ML-r2SCAN meta-GGA predicts that the V–Cr antisite pair in Cr4S8V (C2/m) (charge: 0) has a ΔE for site exchange of a nearby atom pair of 0.22 eV.
ML-HSE06 hybrid DFT predicts that AsS2 (C2/m) has a high-frequency dielectric constant ε∞ of 10.5.
ML-r²SCAN with HSE06's shift predicts that non-crystalline Sb30Se25S45 (remark: a learned potential made the glass; this method failed a lab check) has an estimated Tauc band gap of 1.47 eV.
ML-r²SCAN+D4 predicts that InS2SbSe (P3m1) has an enthalpy of formation of -0.47 eV atom⁻¹.